Estimates for ideal, clean interfaces

With estimated r2SCAN+rVV10, we obtain for Cmcm TiSi2(001) on Pm-3m YZn(110) a work of separation W_sep of 2.73 J/m^2.